| Compound | Space group | System | Theory | Result |
|---|---|---|---|---|
| GdNaTe2 (10-17) | R-3m | from the bulk band edges | ML-r2SCAN+rVV10 | VBM depth below vacuum 4.87 eV |
| PtCuHf2 | C2/m | - | ML-HSE06 | predicted band gap E_g 0.00 eV |